Estimates from a network trained on simulations (not first-principles results):

YSc3In2Ge4 (C2/m) by ML-r²SCAN → absorptive part of the interband relative permittivity at 0.5 eV 55
CaY2InBi (P4/mmm) by ML-r²SCAN → absorptive part of the interband relative permittivity at 0.5 eV 17.5
Rh2Si3Bi (Pm, #6) by ML-r²SCAN → absorptive part of the interband relative permittivity at 0.5 eV 16.8
terbium palladium phosphide Tb3Pd7P4 (C2/m, #12) by ML-r²SCAN → absorptive part of the interband relative permittivity at 0.5 eV 49
CoTi2NiIr2Al3 (Amm2, #38) by ML-r²SCAN → absorptive part of the interband relative permittivity at 0.5 eV 37.1
SrLa2Pd2 (C2/c) by ML-r²SCAN → absorptive part of the interband relative permittivity at 0.5 eV 67
YZnNi4 (F-43m) by ML-r²SCAN → absorptive part of the interband relative permittivity at 0.5 eV 74
Li2RhIn (F-43m) by ML-r²SCAN → absorptive part of the interband relative permittivity at 0.5 eV 41.8
intermetallic HfRuIr2 (P4/mmm, #123) by ML-r²SCAN → absorptive part of the interband relative permittivity at 0.5 eV 64
lithium selenide Li17Se15 (Pm-3m, #221) by ML-r²SCAN → absorptive part of the interband relative permittivity at 0.5 eV 5.5
Sc7SbSe5 (Cmcm, #63) by ML-r²SCAN+rVV10 → absorptive part of the interband relative permittivity at 0.5 eV 72
intermetallic LaRh5Sn2 (Immm, #71) by ML-r²SCAN → absorptive part of the interband relative permittivity at 0.5 eV 73
Hf8As2C4BrCl (R3, #146) by ML-r²SCAN → absorptive part of the interband relative permittivity at 0.5 eV 42.2
intermetallic TaW14Mg (P4/mmm, #123) by ML-r²SCAN → absorptive part of the interband relative permittivity at 0.5 eV 65
SrZn4Ga2 (Cmmm) by ML-r²SCAN → absorptive part of the interband relative permittivity at 0.5 eV 39.4
barium rhodium germanide BaRh2Ge2 (P4/nmm, #129) by ML-r²SCAN → absorptive part of the interband relative permittivity at 0.5 eV 61
TiAlCuPd6Au (C2/m) by ML-r²SCAN → absorptive part of the interband relative permittivity at 0.5 eV 64
LaMn3C4 (I-42m) by ML-r²SCAN → absorptive part of the interband relative permittivity at 0.5 eV 36.4
intermetallic Ce30Sm3Tl2 (P-31c, #163) by ML-r²SCAN → absorptive part of the interband relative permittivity at 0.5 eV 142
intermetallic Ba2PdGa2 (C2/m, #12) by ML-r²SCAN → absorptive part of the interband relative permittivity at 0.5 eV 58
BaRh2In (P63/mmc) by ML-r²SCAN → absorptive part of the interband relative permittivity at 0.5 eV 35.2
intermetallic VLiZnAl (P4mm, #99) by ML-r²SCAN → absorptive part of the interband relative permittivity at 0.5 eV 32.0
Y3CoGa3Ge2 (P-62m) by ML-r²SCAN → absorptive part of the interband relative permittivity at 0.5 eV 9.9
calcium silver gold phosphide CaAgAuP (P4/nmm, #129) by ML-r²SCAN → absorptive part of the interband relative permittivity at 0.5 eV 19.6